Estimates for ideal, clean interfaces

Formula & Functional & Remark & Work of separation [J/m²] \\
\hline
ThCl4(001) covered by LaPd3(100) & ML-r2SCAN+rVV10 & this method failed a lab check: work of separation & 0.9 \\